# Properties predicted by machine learning for known or invented materials (not first-principles results)

Task: estimate the ML-r²SCAN+rVV10 result for CsErSiS4 (space group P212121).
Answer: amorphous limit of the lattice thermal conductivity 0.460 W m⁻¹ K⁻¹

Q: What does ML-DFT (r2SCAN) give for Th3Zn2GaCo12 (space group Cccm)?
A: The R at λ = 633 nm is 59.8 %.